# Neural-network predictions for known or invented materials (not simulated directly)

Calculations on CeFrS₂ [R-3m, rhombohedral] with ML-r²SCAN+rVV10 yield a speed of sound (longitudinal) of 3.7 km/s.
With ML-r²SCAN+rVV10 shifted to the HSE06 gap, we obtain for SnInScSrK₂Cl₁₂ [Pm, monoclinic] an estimated onset–gap separation (E_onset − E_gap) of 0.07 eV.
With ML-r2SCAN meta-GGA, we obtain for Sc₃Sb₂Au [P-3m1, trigonal] a reflectance at 450 nm of 45 %.
Calculations on OsKO₃ [Pnma, orthorhombic] with ML-r2SCAN meta-GGA yield an estimated derivative of the band gap with respect to ln V of 0.8 eV.
Calculations on PdBi₂O₄ [Imma, orthorhombic] with ML-HSE06 hybrid DFT yield an αel of 17 Å³ per formula unit.
Calculations on CrMg₂CaP₄ [Pmn2₁, orthorhombic] with ML-HSE06 hybrid DFT yield an αel of 30 Å³ per formula unit.
With ML-r2SCAN meta-GGA, we obtain for AlMg₂Ca₃ [P6₃/m, hexagonal] a reflectance at 550 nm of 64 %.
With ML-r²SCAN+rVV10, we obtain for (CH₆N₃)(InI₄) [R3m, rhombohedral] a phonon free energy at 298 K of 116 meV atom⁻¹.
With ML-r²SCAN with HSE06 band edges, we obtain for Y on Ce's site in LiCeCuS3 [P21/m] (remark: further charges may be stable) a charge-state transition level (+/0) under the CBM of 1.1 eV.
Calculations on Ti2TaN [P63/mmc] with ML-r2SCAN meta-GGA yield a ΘD from the first moment of the phonon DOS of 564 K.
Calculations on PuCs₂Br₃ClF₂ [C2/m, monoclinic] with ML-r²SCAN+rVV10 yield a saturation magnetization of 0.17 T.
Calculations on AlW₄C₂As [P2, monoclinic] with ML-r2SCAN meta-GGA yield a minimum unscreened plasma frequency of 2.4 eV.
Calculations on Pd₁₀YSr [Pmmm, orthorhombic] with ML-r2SCAN meta-GGA yield a transverse wave speed cT of 2.3 km/s.
With ML-r²SCAN+U, we obtain for beta-cobalt sulfate an energy separation to the next valence band of the same spin of 0.00 eV.
With ML-r²SCAN+rVV10, we obtain for Ca(111) in contact with Ni₂Si(100) an equilibrium interface separation deq of 1.8 Å.
Calculations on MnInSi [Pnma] with ML-r2SCAN meta-GGA yield an average acoustic velocity of 3.0 km/s.
With ML-r2SCAN meta-GGA, we obtain for Ag₈Zr [I4/mmm, tetragonal] a lowest plasmon frequency of 8 eV.
With ML-r²SCAN+rVV10, we obtain for UO2(OH)2 [Pbca] a C12 of 34 GPa.
Calculations on FeWNb₂Si₃ [Cmcm, orthorhombic] with ML-r2SCAN meta-GGA yield a maximum local magnetic moment of 1.6 Bohr magnetons.
With ML-r²SCAN+rVV10 shifted to the HSE06 gap, we obtain for C₇H₆In₄CoS₂ [P2₁/c, monoclinic] an Abbe value of 10.
Calculations on BaY5AgSe3O7 [Amm2] (at 300 K) with ML-r2SCAN meta-GGA yield a percent of heat-carrying phonon scattering due to four-phonon processes of 11.
With ML-r2SCAN meta-GGA, we obtain for ordered BeGe₀.₅Si₀.₅As₂ [I-4, tetragonal] a hole polaron coupling constant (Froehlich alpha) of 0.09.
Calculations on YBi₃O₆ [Cmc2₁, orthorhombic] with ML-r²SCAN shifted to the HSE06 gap with spin–orbit coupling yield a birefringence at a wavelength of 589 nm of 0.08.
With ML-r²SCAN+rVV10 shifted to the HSE06 gap, we obtain for H₁₅C₆BrN₂O₄ [P2₁, monoclinic] a birefringence at a wavelength of 589 nm of 0.06.